Machine-learning estimates, not calculations

[estimated HSE06 hybrid DFT] alpha-quartz SiO₂, B–K complex (BSi–KSi): binding energy for (B_Si-K_Si) (q = -2) from B_Si (q = -1) + K_Si (q = -1) (energy cost of separating the pair) = 1.22 eV
[ML-estimated HSE06 hybrid DFT] ferroelectric orthorhombic HfO₂, Mg–Sn complex (MgHf–SnHf): binding energy for (Mg_Hf-Sn_Hf) (q = 0) from Mg_Hf (q = 0) + Sn_Hf (q = 0) (energy cost of separating the pair) = 0.42 eV